formula & symmetry & system & method & remark & result \\
\hline
Rb8Ca7HgRh8F48 & Cc, no. 9 & - & ML-r²SCAN & - & me* 13.2 m_0 \\
a-Mn–C (36 at.% Mn and 64 at.% C, ρ = 2.356 g/cm³) & - & - & ML-r2SCAN+rVV10 & a learned potential made the glass & ΔEf 0.45 eV atom⁻¹ \\
MoNi3 deposited on AlSb(001) & - & - & ML-r2SCAN with HSE06 band edges & this method failed a lab check & n-type Schottky barrier height 1.04 eV \\
a-Na0.37Si0.33Zr0.15B0.15Ox & - & - & ML-r2SCAN+rVV10 & a learned potential made the glass & ΔEf -2.82 eV atom⁻¹ \\
ScNi2 on Si(111) & - & - & ML-r²SCAN & - & interface energy E_int -0.47 J m⁻² \\
Y3AgSnS7 & Cmc21 & Ag on S's site & ML-r2SCAN+rVV10 with HSE06 band edges & further charges may be stable & acceptor level (0/-1) above Ev 1.80 eV \\
a-Ge–Si–As–Se (21 at.% Ge, 10 at.% Si, 31 at.% As and 38 at.% Se) & - & - & ML-r2SCAN+D3 & a learned potential made the glass & formation energy E_f -0.09 eV atom⁻¹ \\
a-Si-Ta-Al-O-N (cation ratio Si:Ta:Al = 66:21:13, N/(N+O) = 0.24) & - & - & ML-HSE & a learned potential made the glass & estimated Eg including tail states 3.63 eV \\